| Formula | Symmetry | Method | Long-wavelength birefringence |
|---|---|---|---|
| rhombohedral Zn2Sc2O5 | R3m, no. 160 | ML-r²SCAN shifted to the HSE06 gap | 0.033 |
| monoclinic Pb3(BrO3)2Cl4 | C2/c, no. 15 | ML-r²SCAN shifted to the HSE06 gap with spin–orbit coupling | 0.172 |